MnZrO3 (space group Cmmm) | ML-r2SCAN+U | CBM effective mass: 0.94 mₑ